Estimates, from a fitted model

For each compound: ML-estimated dielectric constant; ML-estimated forbidden gap [eV]
thallium(III) chloride is 9.1, 3.41
Ti3Ba2O8 is 65, 3.30
YCsO2 is 15.9, 4.78
sodium orthovanadate is 6.9, 3.67
Ba2CuO2F2 is 12.0, 2.16
Nb2V2Sr5O15 is 17.0, 3.26
SnBa2O5 is 16.4, 3.34
MnBrO3 is 7.2, 2.25
Sb0.8As0.2F3 is 12.1, 5.03
Na6Sc4S9 is 14.3, 2.77
CsEuS1.98Se0.02O8 is 7.7, 2.85
Be0.1Mg0.9O is 10.2, 7.65
Na4In2Si8O21 is 6.7, 5.44
MnNa2O3 is 10.2, 1.92
Ba2H3BrO6 is 9.0, 4.69
LiTmS2O8 is 7.5, 7.66